Machine-learning estimates (not first-principles results):

ML-r2SCAN run on NbSc on amorphous HfO2 (remark: a learned potential made the glass) finished: unrelaxed work of separation = 4.0 J/m²
ML-HSE06 with spin–orbit coupling run on Si1−xGex (x = 0.8125)/Si1−xGex (x = 0.90625), (001) orientation, at the in-plane lattice constant of Si0.59Ge0.41 (remark: this method failed a lab check) finished: hole barrier from the first layer into the second = -0.1 eV
ML-r2SCAN with HSE06 band edges run on NiBi2/ZnO (000-1) (remark: this method failed a lab check) finished: electron barrier = 0.5 eV
ML-r2SCAN with HSE06 band edges run on Nb3Rh/Si (111) (remark: this method failed a lab check) finished: electron barrier = 0.4 eV